Approximate values from a learned model for possibly hypothetical materials:

Calculations on La3Tl6ReAg3Pd3W4 (P21/m) with ML-r²SCAN yield a bulk modulus B of 87 GPa.
Calculations on ZnGaAsS (R3m) with ML-HSE06, on the structure from r2SCANh yield a high-frequency dielectric constant (HSE06) of 7.45.